Surrogate-model predictions

{"compound": "hexagonal C(0001)/body-centered tetragonal In(001)", "method": "ML-r2SCAN+rVV10", "work of separation [J/m²]": 0.28}
{"compound": "orthorhombic YSi(010)/cubic Ge(110)", "method": "ML-r2SCAN+rVV10", "remark": "this method failed a lab check: work of separation", "work of separation [J/m²]": 2}
{"compound": "trigonal Ta2C(01-11)/rhombohedral SrNiF6(11-20)", "method": "ML-r2SCAN+rVV10", "remark": "this method failed a lab check: work of separation", "work of separation [J/m²]": 4.55}
{"compound": "cubic Ir(111)/tetragonal BaS3(100)", "method": "ML-r2SCAN+rVV10", "remark": "this method failed a lab check: work of separation", "work of separation [J/m²]": 2.18}
{"compound": "R3m NiS(11-20) on P63/m Nb3Se4(11-20)", "method": "ML-r2SCAN+rVV10", "work of separation [J/m²]": 0.79}
{"compound": "hexagonal K3Sb(0001)/chalcopyrite MgGeP2(100)", "method": "ML-r2SCAN+rVV10", "work of separation [J/m²]": 0.9}
{"compound": "WC-type MoP(0001)/cubic YB6(110)", "method": "ML-r2SCAN+rVV10", "work of separation [J/m²]": 4.45}
{"compound": "rhombohedral Bi(01-12)/rhombohedral Zr3O(10-11)", "method": "ML-r2SCAN+rVV10", "work of separation [J/m²]": 2.28}
{"compound": "rock salt-structured HfC(110)–Mg(0001) interface", "method": "ML-r2SCAN+rVV10", "remark": "this method has passed no lab check, and failed one on pairs that react", "work of separation [J/m²]": 2.99}
{"compound": "Fm-3m Au(111) on Immm Sr2PdO3(101)", "method": "ML-r2SCAN+rVV10", "remark": "this method failed a lab check: work of separation", "work of separation [J/m²]": 0.98}
{"compound": "hexagonal Ta2AlC(0001)/MoSi2-type OsAl2(101)", "method": "ML-r2SCAN+rVV10", "remark": "this method failed a lab check: work of separation", "work of separation [J/m²]": 4.43}
{"compound": "hexagonal AlN(0001)A/cuprite Cu2O(111)", "method": "ML-r2SCAN+rVV10", "work of separation [J/m²]": 2.56}